Calculated results with some random noise added

m-HfO2, defect pair of F incorporated on the O sublattice and S incorporated on the O sublattice; approximate HSE06 (remark: a level of F_O–S_O may be missing); binding energy for (F_{O}–S_{O}) (q = -1) formed from F_{O} (q = 0) + S_{O} (q = -1) (positive if bound): 0.89 eV
Ge, defect pair of a substitutional N impurity and a substitutional Sn impurity; approximate HSE06; binding energy for neutral pair from neutral constituents (positive if bound): 0.09 eV
monoclinic ZrO2 (P21/c), defect pair of Al incorporated on the Zr sublattice and Ge incorporated on the Zr sublattice; approximate HSE06 (remark: the host may rearrange around Al_Zr–Ge_Zr(+1)); binding energy for (Al_{Zr}–Ge_{Zr}) (q = +1) formed from Al_{Zr} (q = 0) + Ge_{Zr} (q = +1) (positive if bound): 0.53 eV